ML-DFT (r2SCAN) predicts that the (212) surface of La2Mg5Ag5 [Pmmm] has a surface energy γ of 0.95 J m-2.